Estimates for ideal, clean interfaces

Compound; Method; Work of separation [J/m^2]
TaO2(110)/Ta(110); surrogate r²SCAN+rVV10; 2.87
ScN(100)/BaNiF6(10-10); surrogate r²SCAN+rVV10; 1.62
Ni2In3(0001)/MoP(0001); surrogate r²SCAN+rVV10; 3.26
P63/mmc V2AlC(0001) on Fm-3m Ca(111); surrogate r²SCAN+rVV10; 2.35
GdScO3(100)/AlGaAs2(100) [zincblende (110)]; surrogate r²SCAN+rVV10; 1.95
MgPd(110)/YB12(100); surrogate r²SCAN+rVV10; 2.63
Ti(0001)/Ag(110); surrogate r²SCAN+rVV10; 2.93
R3m RbIO3(11-20) on Fm-3m ZrO2(110); surrogate r²SCAN+rVV10; 1.2